Machine-learning estimates for materials that may not exist (not simulated directly):

[ML-r2SCAN] Pt(I) alloy at 900 K: Gibbs energy of GB segregation = -1.0 eV
[ML-r2SCAN] Cu(Sn) alloy at 800 K: Gibbs energy of GB segregation = -0.6 eV
[ML-r2SCAN] Al(La) alloy at 850 K: Gibbs energy of GB segregation = -1.8 eV
[ML-r2SCAN] Mo(F) alloy at 450 K: Gibbs energy of GB segregation = -2.7 eV
[ML-r2SCAN] selenium in hexagonal close-packed cobalt at 500 K: Gibbs energy of GB segregation = -0.7 eV
[ML-r2SCAN] Rh(Zn) alloy at 600 K: Gibbs energy of GB segregation = -0.2 eV
[ML-r2SCAN] Pd(La) alloy at 450 K: Gibbs energy of GB segregation = -1.0 eV
[ML-r2SCAN] Ni(H) alloy at 450 K: Gibbs energy of GB segregation = -0.3 eV
[ML-r2SCAN] S in Co at 550 K: Gibbs energy of GB segregation = -1.1 eV
[ML-r2SCAN] Se in Mo at 800 K: Gibbs energy of GB segregation = -1.4 eV
[ML-r2SCAN] Ta(Os) alloy at 550 K: Gibbs energy of GB segregation = -0.4 eV
[ML-r2SCAN] Ag(Ba) alloy at 800 K: Gibbs energy of GB segregation = -1.3 eV
[ML-r2SCAN] Ta(W) alloy at 800 K: Gibbs energy of GB segregation = -0.1 eV
[ML-r2SCAN] Ag(Ga) alloy at 750 K: Gibbs energy of GB segregation = -0.2 eV
[ML-r2SCAN] Al(In) alloy at 450 K: Gibbs energy of GB segregation = -0.5 eV
[ML-r2SCAN] Al(Be) alloy at 450 K: Gibbs energy of GB segregation = -0.4 eV
[ML-r2SCAN] F in hcp Co at 400 K: Gibbs energy of GB segregation = -1.2 eV
[ML-r2SCAN] In in Ti at 850 K: Gibbs energy of GB segregation = -0.2 eV
[ML-r2SCAN] Al(Au) alloy at 400 K: Gibbs energy of GB segregation = -0.5 eV
[ML-r2SCAN] Mo(N) alloy at 450 K: Gibbs energy of GB segregation = -2.2 eV
[ML-r2SCAN] Cu(Bi) alloy at 450 K: Gibbs energy of GB segregation = -1.0 eV
[ML-r2SCAN] Al(Tl) alloy at 750 K: Gibbs energy of GB segregation = -0.7 eV
[ML-r2SCAN] Pd(La) alloy at 600 K: Gibbs energy of GB segregation = -0.9 eV
[ML-r2SCAN] Zn in Al at 400 K: Gibbs energy of GB segregation = -0.2 eV